These calculated values have been blurred a little, so none is exact

{"formula": "m-hafnium(IV) oxide", "case": "(S_O–Cu_i) defect complex", "xc": "approximate DFT-HSE06", "remark": "S_O–Cu_i(+6) may not be converged; a level of S_O–Cu_i may be missing", "association energy (energy cost of separating the pair) for S_O[4+] + Cu_i[2+] ⇌ (S_O–Cu_i)[6+] [eV]": -1.42}
{"formula": "beta-Ga2O3", "sg": "C2/m", "case": "C on O's site next to Sn on Ga's site", "xc": "approximate DFT-HSE06", "association energy (energy cost of separating the pair) for C_O[2−] + Sn_Ga[+] ⇌ (C_O–Sn_Ga)[−] [eV]": 1.42}
{"formula": "alpha-quartz SiO2", "sg": "P3221", "case": "S on O's site next to a vacancy of O", "xc": "approximate DFT-HSE06", "association energy (energy cost of separating the pair) for S_O[0] + V_O[−] ⇌ (S_O–V_O)[−] [eV]": 0.56}
{"formula": "4H-carborundum", "case": "(O_i–O_i) defect complex", "xc": "approximate DFT-HSE06", "association energy (energy cost of separating the pair) for O_i[2−] + O_i[0] ⇌ (O_i–O_i)[2−] [eV]": 1.11}